Neural-network predictions for real and hypothetical materials

Calculations on Co-Al-C-Zr glass (36 at.% Al, 4 at.% C and 4 at.% Zr, balance Co) with ML-r2SCAN (remark: a learned potential made the glass) yield a density of 6.35 g/cm³.